# Output of a DFT surrogate for materials that may not exist

* CuHgZnTe3(010) surface (Cm): ML-r2SCAN+rVV10 E_surf 0.4 J m⁻²
* CuBSe2 (I-42d), (101) surface: ML-r2SCAN E_surf 0.5 J m⁻²
* HgSn3(211) surface (Pm-3m): ML-r2SCAN E_surf 0.3 J m⁻²
* CrMnPtZn(110) surface (F-43m): ML-r2SCAN E_surf 1.6 J m⁻²
* CsTlCd2Se4(110) surface (C2/m): ML-r2SCAN E_surf 0.2 J m⁻²
* Hf3CdSi5(011) surface (Cmcm): ML-PBEsol E_surf 1.5 J m⁻²
* Pb3TiO6(103) surface (P4/nmm): ML-PBEsol E_surf 0.5 J m⁻²
* Ti2CrGa (Cmcm), (010) surface: ML-PBEsol E_surf 2.1 J m⁻²